{"compound": "amorphous Fe48B29W11Tl12", "method": "ML-r2SCAN meta-GGA", "remark": "a learned potential made the glass", "formation energy [eV/atom]": 0.17}